ML-r2SCAN gives Fe3Bi/a-Al2O3 (remark: a learned potential made the glass; this method failed a lab check) an effective workfunction Φ_eff of 4.44 eV.
ML-r²SCAN+rVV10 gives cubic boron antimonide a shear modulus of 94 GPa.